# ML estimates for known or invented materials (not calculations)

gallium antimonide (110) on a germanium(100) substrate by ML-r2SCAN+rVV10 (remark: this method failed a lab check) => interface separation energy 1.23 J m⁻²
rhombohedral titanium iron cobalt silicide (Ti2FeCoSi) [R3m, #160] by ML-PBEsol => ΔEf -0.66 eV/atom
lanthanum scandate/lead metastannate heterojunction on LSAT(001) by an ML model of a dielectric-dependent hybrid with spin–orbit coupling (remark: this method failed a lab check) => band offset VBM(LaScO3) − VBM(PbSnO3) -0.46 eV
a-Si0.53La0.38Al0.09O1.765 by ML-HSE06 (remark: a learned potential made the glass) => estimated energy gap including band tails 5.76 eV
a-Si0.75Al0.21Ti0.04O1.895 by ML-r²SCAN (remark: a learned potential made the glass) => energy of formation -2.95 eV/atom
triclinic C18H28NiF6O6 [P-1, #2] by ML-r2SCAN+rVV10 => ΔEf -0.55 eV/atom
yttrium monosilicide (111) covered by CuAu(101) by ML-r2SCAN+rVV10 (remark: this method failed a lab check) => work of interfacial separation per unit area 2.39 J m⁻²
monoclinic ZnCrNi6Pd4Pt4(130) slab [Cm, #8] by ML-RPBE => Ead of H using RPBE -0.44 eV
Cr3Ge/boron phosphide (001) by ML-r2SCAN with HSE06 band edges (remark: this method failed a lab check) => barrier height ΦBn 1.12 eV
AuZn/a-HfO2 stack by ML-r²SCAN (remark: a learned potential made the glass) => ideal work of separation with unrelaxed surfaces 1.08 J m⁻²
SrLaInS4 [Pca21], (100) surface by ML-r²SCAN => Ead of F using r²SCAN -0.22 eV
La3Rh3Ga [Cmcm] by ML-r²SCAN => incompressibility 84 GPa
lutetium oxide (110) on a palladium thiophosphate (0001) substrate by ML-r2SCAN+rVV10 (remark: this method failed a lab check) => interface separation energy 0.33 J m⁻²
tin monosulfide monolayer in contact with nickel disilicide (111) by ML-r2SCAN+rVV10 with HSE06 band edges (remark: this method failed a lab check) => barrier height ΦBn 1.02 eV
KLiSe [Pnma], at 300 K by ML-r2SCAN+rVV10 => κL (isotopically pure) 2.41 W/m·K
monoclinic hafnium scandium cobalt silicide (HfScCoSi2) [C2/m, #12] by ML-r²SCAN => shear modulus of elasticity 98 GPa
monoclinic hafnium tantalum oxide (Hf2TaO6) [Pc, #7] by ML-r²SCAN => ΔEf -3.45 eV/atom
diamond-structured carbon(111) covered by aluminum(111) by ML-r2SCAN+rVV10 with HSE06 band edges => barrier height ΦBn 3.90 eV
PbSb3/a-Al2O3 stack by ML-r²SCAN (remark: a learned potential made the glass; this method failed a lab check) => gate electrode EWF 4.35 eV
orthorhombic ZnTeAsP [I212121, #24], Li_Zn by ML-HSE06 (remark: further charges may be stable) => acceptor level (-/0) above Ev 0.04 eV
hexagonal Ac4MnOS6(11-20) slab [P63mc, #186], from the bulk band edges by ML-HSE06 => ionisation energy 5.87 eV
Si0.03125Ge0.96875/In0.5625Ga0.4375P heterojunction on In0.3125Ga0.6875As(110) by ML-HSE06 with spin–orbit coupling (remark: this method failed a lab check) => band offset CBM(In0.5625Ga0.4375P) − CBM(Si0.03125Ge0.96875) 0.32 eV
monolayer WSSe (S side down) on Os(0001) by ML-r2SCAN+rVV10 => work of separation without relaxation 1.36 J m⁻²
tetragonal Nb2NiRuSn2 intermetallic [I-42d, #122] by ML-r²SCAN => incompressibility 164 GPa
monolayer HfS2 on In(001) by ML-r2SCAN+rVV10 => work of separation without relaxation 0.45 J m⁻²
hexagonal Mg2AlO2N [P63mc, #186] by ML-HSE06 => estimated VBM–CBM gap 4.02 eV
Cd0.25Mg0.75Se0.6875Te0.3125/Hg0.3125Zn0.125Cd0.375Mg0.1875Se heterojunction on Al0.8125Ga0.1875Sb(001) by ML-HSE06 with spin–orbit coupling (remark: this method failed a lab check) => band offset VBM(Cd0.25Mg0.75Se0.6875Te0.3125) − VBM(Hg0.3125Zn0.125Cd0.375Mg0.1875Se) -0.14 eV
AlGaAs2–a-Ta0.5Y0.5O1.71N0.19 interface by ML-r2SCAN with hybrid band edges (remark: a learned potential made the glass; this method failed a lab check) => conduction-edge offset (barrier for electrons) 0.75 eV
P63/m AcBr3(10-11) on Pmn21 Cu2HgSiS4(010) by ML-r2SCAN+rVV10 (remark: this method failed a lab check) => interface separation energy 0.30 J m⁻²
monoclinic cesium barium plutonium selenide (Cs2BaPuSe4) [P2/m, #10] by ML-r2SCAN+rVV10 => electron band mass 9.0 m_0
orthorhombic Sr2MgMoO6 (strontium magnesium molybdenum oxide) [Pnma, #62] by ML-r2SCANh => ΔEf -2.89 eV/atom
YTaFe11 [Imm2] by ML-r²SCAN => plasma frequency 2.90 eV